These calculated values have been blurred a little, so none is exact.

Approximate r²SCAN with HSE06 band edges | ZrCu5 on α-Ga2O3(0001) (remark: this method failed its lab check) | n-SBH | about 0.60 eV
Note that the approximate r²SCAN with HSE06 band edges n-SBH for SiGe (110) contacted by CrB (remark: this method failed its lab check) is 0.5 eV.
The n-SBH for α-Ga2O3 (0001) contacted by C49-TiSi2 (remark: this method failed its lab check), according to approximate r²SCAN with HSE06 band edges, is about 0.68 eV.
In approximate r²SCAN with HSE06 band edges, the n-SBH associated with β-Ga2O3 (-201) contacted by TiGe2 (remark: this method failed its lab check) is about -0.38 eV.
In the approximate r²SCAN+rVV10 with HSE06 band edges description of P-6m2 MoP(10-11) on Pnma GdGaO3(100) (remark: this method failed a lab check: a barrier's change between two metals on one substrate; 4f levels left out), the n-SBH is 2.1 eV.
Result for monolayer SnSe2 on Sb(0001) (remark: this method failed a lab check: a barrier's change between two contacts, against spectra), approximate r²SCAN+rVV10 with HSE06 band edges level, n-SBH: 0.10 eV.
Within the approximate r²SCAN with HSE06 band edges approximation, the n-SBH for 3C-SiC (001) contacted by IrSn (remark: this method failed its lab check) takes the value about 0.7 eV.
For the n-SBH of kesterite Cu2ZnGeTe4 (001) covered by rock-salt ThP (100) (remark: this method failed a lab check: a barrier's change between two metals on one substrate), approximate r²SCAN+rVV10 with HSE06 band edges yields 0.02 eV.
The approximate r²SCAN+rVV10 with HSE06 band edges functional places the n-SBH for tetragonal Ba4As2O (001) covered by α-Pt2Si (101) (remark: this method failed a lab check: a barrier's change between two metals on one substrate) at 0.67 eV.
The approximate r²SCAN with HSE06 band edges value of the n-SBH for diamond (001) contacted by ZrOs2 (remark: this method failed its lab check) is about 3.61 eV.
Note on the Fe (110)/TiO2-terminated BaTiO3 (001) interface: n-SBH with approximate r²SCAN+rVV10 with HSE06 band edges is about 1.07 eV.
Note on RhSn2 on AlN(000-1) (remark: this method failed its lab check): n-SBH with approximate r²SCAN with HSE06 band edges is 3.1 eV.
Within the approximate r²SCAN+rVV10 with HSE06 band edges approximation, the n-SBH for P4/mmm CuAu(110) on P63mc CuI(10-10) (remark: this method failed a lab check: a barrier's change between two metals on one substrate) takes the value 1.38 eV.
[approximate r²SCAN+rVV10 with HSE06 band edges] The n-SBH for Ni(111) on HfGeO4(001) (scheelite structure) is about 2.28 eV.
Approximate r²SCAN+rVV10 with HSE06 band edges | the CuAu (101)/Ta2O5 (111) interface | n-SBH | about 1.1 eV
For M'-GdTaO4 (001) covered by TaN (10-11) (P-62m) (remark: this method failed a lab check: a barrier's change between two metals on one substrate; 4f levels left out), we find the approximate r²SCAN+rVV10 with HSE06 band edges n-SBH to be about 0.89 eV.
In approximate r²SCAN+rVV10 with HSE06 band edges, the n-SBH associated with orthorhombic BaSiN2 (010) covered by TaN (10-11) (P-62m) (remark: this method failed a lab check: a barrier's change between two metals on one substrate) is about 3.54 eV.
Based on approximate r²SCAN with HSE06 band edges, the n-SBH for TaPd2 on β-Ga2O3(-201) (remark: this method failed its lab check) is estimated at 0.1 eV.
